{"compound": "Hf₅Pd₈Ge₅ (0 0 1)", "space_group": "I4/m, #87", "method": "an ML model of the study of adsorption in HSE06+D4 (starting from r2SCAN+rVV10's structures)", "energy of adsorption of sulfur from D4-corrected HSE06 [eV]": -2.6}
{"compound": "Hf₃Si₈Pd₁₃Au₂₂ (1 2 1)", "space_group": "P4₂/m, #84", "method": "ML-RPBE", "nitrogen adsorption energy calculated with the RPBE functional [eV]": 0.0}
{"compound": "FeMg₂Sn (0 0 1)", "space_group": "Pmma, #51", "method": "ML-RPBE", "oxygen adsorption energy calculated with the RPBE functional [eV]": -1.1}
{"compound": "La₆Y₂ScAs₃S₆ (112̄1)", "space_group": "P6̄2m, #189", "method": "ML-RPBE", "hydrogen adsorption energy calculated with the RPBE functional [eV]": -0.4}
{"compound": "Sr₂Pr₁₄Dy₇Zn₁₅In₂ (1 0 0)", "space_group": "P1, #1", "method": "ML-r2SCAN", "ΔE_NH₃* (r2SCAN) [eV]": -1.0}
{"compound": "Co2Cr9S6", "space_group": "P-62m", "system": "(10-10) surface", "method": "an ML model of the study of adsorption in HSE06 (starting from r2SCAN's structures)", "OH adsorption energy (HSE06) [eV]": -0.8}
{"compound": "Pa4Cu6Ni2AgPd4", "space_group": "P-3m1", "system": "(0001) surface", "method": "an ML model of the study of adsorption in HSE06+D4 (starting from r2SCAN's structures)", "ΔE_ads(H₂O) at the HSE06-D4 level [eV]": -0.7}
{"compound": "Y₃Te₄ (3 2 1)", "space_group": "I4̄3m, #217", "method": "an ML model of the study of adsorption in HSE06 (starting from r2SCAN's structures)", "sulfur adsorption energy calculated with the HSE06 hybrid functional [eV]": -2.6}
{"compound": "Ni5TlP", "space_group": "P4/mmm", "system": "(001) surface", "method": "ML-RPBE", "hydrogen adsorption energy calculated with the RPBE functional [eV]": -0.5}
{"compound": "CdIn₃₉Sc₃₉O (0 0 1)", "space_group": "Pm, #6", "method": "ML-RPBE", "E_ads of OH (RPBE) [eV]": -1.4}
{"compound": "Nb₂B₃ (0 1 0)", "space_group": "Cc, #9", "method": "ML-RPBE", "oxygen adsorption energy calculated with the RPBE functional [eV]": -1.8}
{"compound": "ordered FrSe₀.₅S₀.₅ (0 1 1)", "space_group": "P2₁/c, #14", "method": "an ML model of the study of adsorption in HSE06 (starting from r2SCAN's structures)", "oxygen adsorption energy calculated with the HSE06 hybrid functional [eV]": 1.6}
{"compound": "NiS₂ (1 0 0)", "space_group": "Pa3̄, #205", "method": "an ML model of the study of adsorption in HSE06 (starting from r2SCAN's structures)", "hydrogen adsorption energy calculated with the HSE06 hybrid functional [eV]": 0.2}
{"compound": "Zr3Zn", "space_group": "P42/n", "system": "(110) surface", "method": "an ML model of the study of adsorption in HSE06 (starting from r2SCAN's structures)", "oxygen adsorption energy calculated with the HSE06 hybrid functional [eV]": -2.9}
{"compound": "La₂CaSi (011̄2)", "space_group": "R3m, #160", "method": "ML-r2SCAN", "ΔE_NH₃* (r2SCAN) [eV]": -0.9}
{"compound": "Ti₂Ag (0 0 1)", "space_group": "I4/mmm, #139", "method": "ML-RPBE", "carbon adsorption energy calculated with the RPBE functional [eV]": 0.0}